{"formula": "HBSe2", "sg": "C2/m", "case": "at 300 K", "xc": "ML-DFT-r2SCAN", "isochoric heat capacity [MJ/(m³ K)]": 1.48}
{"formula": "La3CdAlS7", "sg": "P63", "case": "for T = 300 K", "xc": "ML-DFT-r2SCAN", "isochoric heat capacity [MJ/(m³ K)]": 1.60}